{"compound": "KDyZnSe3", "space_group": "Cmcm", "system": "T = 300 K", "method": "ML-r2SCAN+rVV10", "Cv-weighted anharmonic phonon linewidth as % of frequency": 2.3}